Compound, Symmetry, Functional, ε(0)
SiSbS2, Pnma, ML-r2SCAN and r2SCAN+rVV10, 11.7
Sr3Mn2Fe2Cu3O12, "P-1, #2", ML-r2SCAN+U and HSE06, 16.3
Ba4OF11, P1, ML-r2SCAN+U and HSE06, 10.3
LaPSe4, P-1, ML-r2SCAN and r2SCAN+rVV10, 9.9
Dy4Sb2O9, P1, ML-r2SCANh, 11.9
MgSi2O5, "Cmcm, #63", ML-r2SCANh, 7.8
RaSr5Li2Ta4O17, "P-1, #2", ML-r2SCAN, 37.2
Ba3MgTiWO9, "P3m1, #156", ML-HSE06, 27.5
La2ErScTe6, P-3m1, ML-r2SCAN and r2SCAN+rVV10, 17.2
cesium hexafluorotitanate(IV) (Cs2TiF6), "Fm-3m, #225", ML-r2SCAN, 5.90
AcMn4InS2O11, "P2/c, #13", ML-r2SCAN and r2SCAN+rVV10, 11.8
Cs2FeAlSi4O12, "C2, #5", "ML-r2SCAN+U, with HSE06's ε∞", 6.9
Ca27Zn9O40, Cm, ML-r2SCAN+U and HSE06, 13.2
K2V4CrF16, P2/m, ML-r2SCAN+U and HSE06, 6.9
Cd6SiGe5As2P10, C2, ML-r2SCAN, 13.4
MgSe, Fm-3m, ML-r2SCAN, 17.4
Ag8Ga8TeSe7S8, "P1, #1", ML-r2SCAN, 10.3
bismuth lutetium iron oxide (Bi2LuFeO6), "Fm-3m, #225", ML-r2SCAN and HSE06, 91
scandium cobalt oxide (Sc3CoO6), "P-1, #2", ML-PBEsol+U, 17.2
barium vanadium oxide (BaV3O7), "Pmmn, #59", ML-PBEsol+U, 10.1
Ag2B2Te3Se, "C2, #5", ML-r2SCAN and HSE06, 10.4
AgBiGe2O6, "C2/c, #15", ML-r2SCAN and HSE06, 16.9
iron thallium fluoride (FeTlF6), "Cc, #9", ML-r2SCAN+U and HSE06, 9.2
BiCrF6, R-3, ML-r2SCAN+U and HSE06, 9.5
tin palladium oxide (SnPdO6), "Pm, #6", ML-r2SCAN and r2SCAN+rVV10, 11.1
Mg2ZnCdHg4S8, P-43n, ML-r2SCAN and r2SCAN+rVV10, 12.7
yttrium gallium oxide (Y4Ga2O9), "P2_1/c, #14", ML-HSE06, 13.7
lanthanum copper mercury selenide (LaCuHgSe3), "P2_1/m, #11", ML-r2SCAN and r2SCAN+rVV10, 20.0
strontium silver titanium sulfide (SrAg2TiS4), "I222, #23", ML-r2SCAN, 17.6
LaAsMnSnO6, "Pc, #7", ML-r2SCAN+U and HSE06, 17.3
K3VO3, C2/m, ML-r2SCANh, 7.9
CdInSiAs3, "C222_1, #20", ML-HSEsol, 13.6